Approximate values from a learned model for possibly hypothetical materials (not first-principles results):

| crystal | symmetry | functional | remark | result |
|---|---|---|---|---|
| ruthenium dioxide (110)/copper (100) interface | - | ML-r2SCAN+rVV10 | this method failed a lab check | interface separation energy 2.0 J/m^2 |
| Sc12Ge3Mo | No. 123 | ML-r2SCAN meta-GGA | - | plasma frequency ωp 1.8 eV |